Neural-network predictions for real and hypothetical materials (not first-principles results):

Crystal & Functional & Work of separation without relaxation [J/m²] \\
\hline
1L BiOI supported on TiS$_2$ & ML-r²SCAN+rVV10 & 0.23 \\
1L GaTe supported on Ag (111) & ML-r²SCAN+rVV10 & 0.62 \\
1L α-In$_2$Se$_3$ (tetrahedral In down) supported on In (001) & ML-r²SCAN+rVV10 & 0.29 \\
1L GeS supported on Ta (100) & ML-r²SCAN+rVV10 & 5.67 \\
monolayer WSe2 on Pt(110) & ML-r²SCAN+rVV10 & 1.38 \\
1L WSi$_2$N$_4$ supported on ZrSiS & ML-r²SCAN+rVV10 & 0.32 \\
1L ZrNCl supported on TiC (100) & ML-r²SCAN+rVV10 & 0.37 \\
monolayer HfSe2 on Ni(111) & ML-r²SCAN+rVV10 & 1.13 \\
1L Bi$_2$Se$_3$ supported on Mo (110) & ML-r²SCAN+rVV10 & 4.78 \\
monolayer SnS2 on Cd(0001) & ML-r²SCAN+rVV10 & 0.55 \\
1L GaSe supported on Sb (0001) & ML-r²SCAN+rVV10 & 0.22 \\
1L WSe$_2$ supported on Ti (11-20) & ML-r²SCAN+rVV10 & 1.73 \\
1L ZrSe$_2$ supported on Pt$_3$Sn (111) & ML-r²SCAN+rVV10 & 0.99 \\
1L SnO supported on HfTe$_2$ & ML-r²SCAN+rVV10 & 0.20 \\
1L PdS$_2$ supported on Bi (01-12) & ML-r²SCAN+rVV10 & 0.37 \\
1L WSSe (Se side down) supported on In (101) & ML-r²SCAN+rVV10 & 0.40 \\
1L MoSSe (S side down) supported on NbS$_2$ & ML-r²SCAN+rVV10 & 0.34 \\
1L ZrNCl supported on ZrSiSe & ML-r²SCAN+rVV10 & 0.23 \\
1L HfSe$_2$ supported on Ti$_3$C$_2$Cl$_2$ & ML-r²SCAN+rVV10 & 0.24 \\
1L WS$_2$ supported on Ag (111) & ML-r²SCAN+rVV10 & 0.63 \\
1L MoS$_2$ supported on NiTe$_2$ & ML-r²SCAN+rVV10 & 0.30 \\
1L HfSe$_2$ supported on AuIn$_2$ (111) & ML-r²SCAN+rVV10 & 0.48 \\
1L phosphorene supported on Pt (111) & ML-r²SCAN+rVV10 & 2.96 \\